ML-r2SCAN predicts that a film of PdGa5 on c-BN(001) has an interface energy per unit area of 4.17 J m⁻². ML-r2SCAN predicts that a film of Y3Si5 on 4H-SiC(000-1) has an interface energy per unit area of 1.61 J m⁻². ML-r2SCAN gives a film of Mo2B on c-BN(110) an interface energy per unit area of 4.24 J m⁻². ML-r2SCAN gives a film of Ru on ZnSe(110) an interface energy per unit area of 1.88 J m⁻². ML-r2SCAN predicts that a film of CuTe on AlGaN2(000-1) has an interface energy per unit area of 1.88 J m⁻². ML-r2SCAN gives a film of TiB on ZnS(001) an interface energy per unit area of 0.70 J m⁻². ML-r2SCAN gives a film of TiPt8 on α-Ga2O3(0001) an interface energy per unit area of 1.20 J m⁻². ML-r2SCAN predicts that a film of Cu2Sb on ZnO(000-1) has an interface energy per unit area of 0.91 J m⁻². ML-r2SCAN gives a film of Au3In on ZnSe(001) an interface energy per unit area of 0.43 J m⁻². ML-r2SCAN gives a film of Y5Sn3 on Ge(001) an interface energy per unit area of -0.48 J m⁻². ML-r2SCAN gives CuAl2 on InP(110) an interface energy per unit area of 0.72 J m⁻². ML-r2SCAN gives a film of Zr2Ga on Ga2AsP(110) an interface energy per unit area of -0.11 J m⁻². ML-r2SCAN gives W2B on Si(111), with segregated C an interface energy per unit area of 1.70 J m⁻². ML-r2SCAN predicts that YSn3 on GaN(000-1) has an interface energy per unit area of 0.64 J m⁻². ML-r2SCAN gives a film of Sc2Pt on Si(111), with interfacial Se an interface energy per unit area of -0.42 J m⁻². ML-r2SCAN gives a film of Er on CdZnTe2(001) an interface energy per unit area of -1.87 J m⁻². ML-r2SCAN gives Y2In on Si(001) an interface energy per unit area of -0.43 J m⁻². ML-r2SCAN predicts that a film of TiRh3 on AlAs(110) has an interface energy per unit area of 0.35 J m⁻². ML-r2SCAN predicts that Hf2Ga3 on 3C-SiC(110) has an interface energy per unit area of 2.11 J m⁻². ML-r2SCAN predicts that a film of Ti5Sn3 on Ga2AsSb(001) has an interface energy per unit area of 0.00 J m⁻². ML-r2SCAN gives a film of Rh3Te2 on In2AsP(001) an interface energy per unit area of 0.33 J m⁻². ML-r2SCAN gives a film of Ca5Au2 on Si(001) an interface energy per unit area of -0.05 J m⁻². ML-r2SCAN gives a film of TiAl on diamond(110) an interface energy per unit area of 2.66 J m⁻². ML-r2SCAN gives a film of Rh3Se8 on GaP(110) an interface energy per unit area of 0.64 J m⁻².